# Approximate values from a learned model for possibly hypothetical materials (not simulated directly)

With ML-r2SCAN shifted to the HSE06 gap + SOC, we obtain for Bi4O3(LaO3)2 (space group P2_1/c, No. 14) an ideal PCE at 0.5 μm absorber thickness (direct transitions only) of 3.3 %.

Calculations on RuOF2 (space group P2_1, No. 4) with ML-r2SCAN shifted to the HSE06 gap yield an ideal PCE at 0.5 μm absorber thickness (direct transitions only) of 23.4 %.

With ML-r2SCAN+rVV10 shifted to the HSE06 gap, we obtain for NaCaAs (space group P-62m, No. 189) an ideal PCE at 0.5 μm absorber thickness (direct transitions only) of 23.8 %.

With ML-r2SCAN+rVV10 shifted to the HSE06 gap, we obtain for ZnBe3Se4 (space group P3m1, No. 156) an ideal PCE at 0.5 μm absorber thickness (direct transitions only) of 0.0 %.

With ML-r2SCAN shifted to the HSE06 gap + SOC, we obtain for Al35N36H3 (space group P3m1, No. 156) an ideal PCE at 0.5 μm absorber thickness (direct transitions only) of 0.0 %.

With ML-r2SCAN+U shifted to the HSE06 gap, we obtain for NdFeTeO6 (space group C222_1, No. 20) an ideal PCE at 0.5 μm absorber thickness (direct transitions only) of 0.3 %.

With ML-r2SCAN+rVV10 shifted to the HSE06 gap, we obtain for Rb3NpO4 (space group P-4c2) an ideal PCE at 0.5 μm absorber thickness (direct transitions only) of 1.2 %.

With ML-r2SCAN+rVV10 shifted to the HSE06 gap, we obtain for Ru4H12N6O3 (space group P-1, No. 2) an ideal PCE at 0.5 μm absorber thickness (direct transitions only) of 16.9 %.

Calculations on C5H6PbBr3O3 (space group P1, No. 1) with ML-r2SCAN+rVV10 shifted to the HSE06 gap yield an ideal PCE at 0.5 μm absorber thickness (direct transitions only) of 1.8 %.

Calculations on MgTa2N4 (space group I-42d, No. 122) with ML-r2SCAN shifted to the HSE06 gap yield an ideal PCE at 0.5 μm absorber thickness (direct transitions only) of 11.6 %.

Calculations on Li2AgBiF6 (space group Fm-3m) with ML-r2SCAN shifted to the HSE06 gap yield an ideal PCE at 0.5 μm absorber thickness (direct transitions only) of 0.0 %.

Calculations on K2NiCdAs2 (space group P2/c, No. 13) with ML-r2SCAN+rVV10 shifted to the HSE06 gap yield an ideal PCE at 0.5 μm absorber thickness (direct transitions only) of 24.9 %.

Calculations on HgGeSiO5 (space group C2/c, No. 15) with ML-r2SCAN shifted to the HSE06 gap + SOC yield an ideal PCE at 0.5 μm absorber thickness (direct transitions only) of 0.8 %.

With ML-r2SCAN shifted to the HSE06 gap, we obtain for YSnHg2GeP11 (space group I-4, No. 82) an ideal PCE at 0.5 μm absorber thickness (direct transitions only) of 21.6 %.

Calculations on RbAg3S2 (space group Fd-3m) with ML-r2SCAN shifted to the HSE06 gap yield an ideal PCE at 0.5 μm absorber thickness (direct transitions only) of 6.9 %.

Calculations on Na3Ce3AgBSe6S3 (space group P1, No. 1) with ML-r2SCAN shifted to the HSE06 gap yield an ideal PCE at 0.5 μm absorber thickness (direct transitions only) of 21.5 %.